Output of a DFT surrogate for real and hypothetical materials (not first-principles results).

the Nb-Ti-Pt compound Nb6TiPt (I4/mmm) was studied in ML-r²SCAN, where its imaginary part of the dielectric constant due to interband transitions at 1.5 eV equals 39.1.
Ti2CuAs2 (P4/mbm) was studied in ML-r²SCAN, where its imaginary part of the dielectric constant due to interband transitions at 1.5 eV equals 21.1.
InSc3N2 (P63/mmc) was studied in ML-r²SCAN, where its imaginary part of the dielectric constant due to interband transitions at 1.5 eV equals 15.9.
Within ML-r²SCAN, Y7Co4SiGe4Sb (P4/mmm) is found to have an imaginary part of the dielectric constant due to interband transitions at 1.5 eV of 19.9.
Within ML-r²SCAN, the Al-Rh-Pt-Ga compound AlRhPtGa2 (P4/nmm) is found to have an imaginary part of the dielectric constant due to interband transitions at 1.5 eV of 19.8.
Within ML-r2SCAN+rVV10, Mg5Cu3O (magnesium copper oxide) (I4/mcm) is found to have an imaginary part of the dielectric constant due to interband transitions at 1.5 eV of 22.7.
TaMoS3 (tantalum molybdenum sulfide) (P21/m) was studied in ML-r²SCAN, where its imaginary part of the dielectric constant due to interband transitions at 1.5 eV equals 9.0.
the Rh-Pt-Au-Al compound RhPtAuAl (F-43m) was studied in ML-r²SCAN, where its imaginary part of the dielectric constant due to interband transitions at 1.5 eV equals 26.2.